| formula | space group | method | c-axis hole effective mass [mₑ] |
|---|---|---|---|
| KLiLa2S4 | Cmcm | ML-r²SCAN+rVV10 | 1.51 |
| SbPCl₃O₂F₃ | P-1, no. 2 | ML-r²SCAN+rVV10 | 9.4 |
| MoH₂O₂ | Pna2₁, no. 33 | ML-r²SCAN+rVV10 | 1.86 |
| cobalt metagermanate | R-3, no. 148 | ML-r²SCAN+U+rVV10 | 10.8 |
| MgK₂I₂F₂ | I4/mmm, no. 139 | ML-r²SCAN+rVV10 | 8.9 |
| P₃C₄NF₁₆ | Pbcm, no. 57 | ML-r²SCAN+rVV10 | 9.2 |
| Ac2ZrN2Se2 | P42mc | ML-DFT-r2SCAN | 2.02 |
| TlAsSe₂ | Cc, no. 9 | ML-DFT-r2SCAN | 0.80 |